Surrogate-model predictions

formula & symmetry & case & method & result \\
\hline
monoclinic ZrO2 & P21/c & vacancy of O next to interstitial Li & ML-predicted HSE06 hybrid DFT & binding energy (positive if they attract) (between neutral defects) 1.15 eV \\
m-HfO$_2$ & - & defect pair of substitutional Se on the O site and substitutional In on the Hf site & ML-predicted HSE06 hybrid DFT & binding energy (positive if they attract) (between neutral defects) 1.79 eV \\
α-quartz SiO2 & P3221 & Ca on Si's site next to interstitial Na & ML-estimated HSE06 hybrid DFT & binding energy (positive if they attract) (Ca_Si(+1) + Na_i(+1) → Ca_Si–Na_i(+2)) 0.18 eV \\
wurtzite GaN & P63mc & Sn on Ga's site next to interstitial Li & ML-predicted HSE06 hybrid DFT & binding energy (positive if they attract) (between neutral defects) -0.13 eV \\
hexagonal La$_2$O$_3$ & P$\bar{3}$m1 & defect pair of the Ni interstitial and substitutional B on the La site & ML-predicted HSE06 hybrid DFT & binding energy (positive if they attract) (B_La(0) + Ni_i(+2) → B_La–Ni_i(+2)) 1.19 eV \\
GaAs & - & defect pair of the F interstitial and substitutional N on the As site & estimated HSE06 hybrid DFT & binding energy (positive if they attract) (N_As(0) + F_i(-1) → N_As–F_i(-1)) 0.34 eV \\
AlN & - & defect pair of the Cl interstitial and substitutional As on the N site & ML-estimated HSE06 hybrid DFT & binding energy (positive if they attract) (As_N(+2) + Cl_i(+1) → As_N–Cl_i(+3)) -0.03 eV \\
MgO & - & defect pair of the Cr interstitial and substitutional In on the Mg site & ML-HSE06 hybrid DFT & binding energy (positive if they attract) (In_Mg(+1) + Cr_i(+2) → In_Mg–Cr_i(+3)) -0.89 eV \\
2H-MoS$_2$ & P6$_3$/mmc & defect pair of substitutional Re on the Mo site and substitutional Mn on the Mo site & ML-estimated HSE06 hybrid DFT & binding energy (positive if they attract) (Fermi level at the conduction band's bottom) 0.06 eV \\
4H-SiC & - & defect pair of the F interstitial and substitutional Sb on the Si site & ML-estimated HSE06 hybrid DFT & binding energy (positive if they attract) (Sb_Si(+1) + F_i(-1) → Sb_Si–F_i(0)) 0.6 eV \\
cubic diamond (C) & - & defect pair of the O interstitial and the Cr interstitial & ML-estimated HSE06 hybrid DFT & binding energy (positive if they attract) (between neutral defects) 3.5 eV \\
sinoite (Si$_2$N$_2$O) & - & defect pair of substitutional W on the Si site and substitutional P on the Si site & ML-predicted HSE06 hybrid DFT & binding energy (positive if they attract) (P_Si(+1) + W_Si(+1) → P_Si–W_Si(+2)) -0.42 eV \\
α-Al$_2$O$_3$ & R$\bar{3}$c & defect pair of the Mn interstitial and substitutional Sc on the Al site & ML-predicted HSE06 hybrid DFT & binding energy (positive if they attract) (Sc_Al(-1) + Mn_i(-1) → Sc_Al–Mn_i(-2)) 0.99 eV \\
rutile GeO$_2$ & P4$_2$/mnm & defect pair of substitutional Zr on the Ge site and substitutional F on the O site & ML-estimated HSE06 hybrid DFT & binding energy (positive if they attract) (F_O(+1) + Zr_Ge(0) → F_O–Zr_Ge(+1)) 0.17 eV \\
Si & - & defect pair of the vacancy and Ag on a lattice site & ML-predicted HSE06 hybrid DFT & binding energy (positive if they attract) (Ag_Si(-1) + v_Si(-1) → Ag_Si–v_Si(-2)) 3.02 eV \\
InGaZnO$_4$ & P2/m & defect pair of an O self-interstitial and substitutional Al on the In site, atomically ordered alloy & ML-HSE06 hybrid DFT & binding energy (positive if they attract) (between neutral defects) 0.4 eV \\
zinc-blende BN & - & defect pair of the H interstitial and substitutional Fe on the B site & ML-estimated HSE06 hybrid DFT & binding energy (positive if they attract) (between neutral defects) 2.51 eV \\
cubic In$_2$O$_3$ & - & defect pair of substitutional La on the In site and substitutional Al on the In site & ML-predicted HSE06 hybrid DFT & binding energy (positive if they attract) (Al_In(+1) + La_In(0) → Al_In–La_In(+1)) 0.37 eV \\
ZnO & - & defect pair of substitutional Ta on the Zn site and substitutional Sn on the Zn site & ML-estimated HSE06 hybrid DFT & binding energy (positive if they attract) (Sn_Zn(+2) + Ta_Zn(+3) → Sn_Zn–Ta_Zn(+5)) -2.21 eV \\
β-Si3N4 & P63/m & interstitial H next to interstitial Na & surrogate HSE06 hybrid DFT & binding energy (positive if they attract) (between neutral defects) 3.79 eV \\
CuAu-I ordered InGaAs2 & P-4m2 & Ca on Ga's site next to Mg on Ga's site, an ordered alloy & surrogate HSE06 hybrid DFT & binding energy (positive if they attract) (Ca_Ga(-1) + Mg_Ga(-1) → Ca_Ga–Mg_Ga(-2)) -0.35 eV \\
GaSb & - & defect pair of substitutional F on the Sb site and substitutional F on the Sb site & surrogate HSE06 hybrid DFT & binding energy (positive if they attract) (F_Sb(+1) + F_Sb(+1) → F_Sb–F_Sb(+2)) 0.99 eV \\
zinc-blende GaP & F-43m & vacancy of P next to interstitial F & ML-HSE06 hybrid DFT & binding energy (positive if they attract) (between neutral defects) 2.86 eV \\
zinc-blende Si$_{0.5}$Ge$_{0.5}$ & F$\bar{4}$3m & defect pair of the Li interstitial and substitutional S on the Si site, atomically ordered alloy & ML-estimated HSE06 hybrid DFT & binding energy (positive if they attract) (Fermi level at the valence band's top) -0.61 eV \\